Values estimated by a neural network for known or invented materials

ML-DFT (r2SCAN) run on Hf₆PdSn (#200) finished: hydrostatic bulk modulus = 122 GPa
ML-r2SCAN+rVV10 run on Sr₄Y₃₅Sc₅Bi₂₈Au₈ (#36) finished: hydrostatic bulk modulus = 61 GPa
ML-DFT (r2SCAN) run on Ca₂AlO₃ (#71) finished: hydrostatic bulk modulus = 123 GPa
ML-DFT (r2SCAN) run on Sr₃Hf₂Mg₃F₂₀ (#63) finished: hydrostatic bulk modulus = 78 GPa
ML-r2SCAN+U run on KWO₃ (#221) finished: hydrostatic bulk modulus = 214 GPa
ML-DFT (r2SCAN) run on Ni₃Zr₃Pt₂ (#155) finished: hydrostatic bulk modulus = 175 GPa
ML-DFT (r2SCAN) run on Zr₃GaIr (#63) finished: hydrostatic bulk modulus = 137 GPa
ML-DFT (r2SCAN) run on ScIrNi (#74) finished: hydrostatic bulk modulus = 195 GPa
ML-DFT (r2SCAN) run on V6CaAl (Pm-3) finished: hydrostatic bulk modulus = 92 GPa
ML-DFT (r2SCAN) run on VFe₅Co₆Ru₈W₂ (#36) finished: hydrostatic bulk modulus = 246 GPa
ML-DFT (r2SCAN) run on Lu2Zr6In6Sb9Pd3 (P4mm) finished: hydrostatic bulk modulus = 90 GPa
ML-DFT (r2SCAN) run on La₃YZn₂PbO₉ (#4) finished: hydrostatic bulk modulus = 118 GPa